Compound	Symmetry	Theory	Wavenumber of the most intense infrared band [cm^-1]
Cu2Mo3O8	P63mc	ML-r2SCAN+U and HSE06	553
CsNbO(SeO3)2	Cmcm	ML-r2SCAN+rVV10 and r2SCAN	519
CaZn2O3	No. 44	ML-DFT-r2SCAN	367
Y4Lu2Tc6O21	No. 227	ML-r2SCAN and HSE06	496